Predictions of a model fitted to DFT (not first-principles results)

B4 Be12 Co2 N6 Y9 (P-3m1) by ML-PBEsol -> ρ(300 K) 51 μΩ-cm
Pmmn Cu3Al(001) on Fm-3m CaO(100) by ML-r²SCAN+rVV10 with HSE06 band edges (remark: this method failed a lab check) -> barrier height Φ_Bn 2.19 eV
BaSr2As2 (P-3m1) by ML-r²SCAN+rVV10 -> electron effective mass m* 0.63 m_e
Ac1 Bi1 F23 Hg6 Rb5 (C2) by ML-r²SCAN -> electron effective mass m* 0.82 m_e
Al2 Ca3 N4(210) surface (Pnna) by ML-r²SCAN+rVV10 -> surface energy σ 1.51 J/m2
Cl6 K2 Tl1 Y1 (P2_1/c) by ML-r²SCAN+rVV10 -> estimated band gap E_g 4.73 eV
KTaO3/LaSc0.5Al0.5O3 interface, coherently strained to (001)-oriented K0.5Ag0.5NbO3 by an ML model of a dielectric-dependent hybrid + SOC (remark: this method failed a lab check) -> CBO (LaAl0.5Sc0.5O3 relative to KTaO3) 2.68 eV
Cl6 K2 Na1 Sb1 (P2_1/c) by ML-r²SCAN+rVV10 -> electron effective mass m* 1.41 m_e
InP(110)–LaNi3 interface by ML-r²SCAN with HSE06 band edges (remark: this method failed a lab check) -> barrier height Φ_Bn 0.15 eV
GaSn2As (Pmn21) by ML-r²SCAN+rVV10 -> formation energy from the elements -0.13 eV/atom
Al1 Ge4 In1 Li2 Se8 (P-1) by ML-r²SCAN -> rigidity modulus 15.1 GPa
amorphous Ge0.28Si0.11As0.07Se0.54 by an ML model of a learned potential -> mass density 4.11 g cm⁻³
La2ZrCu (Cmmm) by ML-r²SCAN -> rigidity modulus 21.0 GPa
3C-SiC(001)–VIr3 interface by ML-r²SCAN with HSE06 band edges (remark: this method failed a lab check) -> barrier height Φ_Bn 0.76 eV
Co1 N2 Ti4(130) surface (Cmcm) by ML-r²SCAN -> work function 3.86 eV
a-SiO2/a-HfO2 heterostructure with a ternary oxide interlayer of 50 cation% Ce and 50 cation% Yb at a cation sheet density of 3.6×10¹⁴ cm⁻² by ML-r²SCAN (remark: a learned potential made the glass; this method failed a lab check; the HfO2 is largely crystalline) -> threshold-voltage change (ΔV_TH) -0.345 V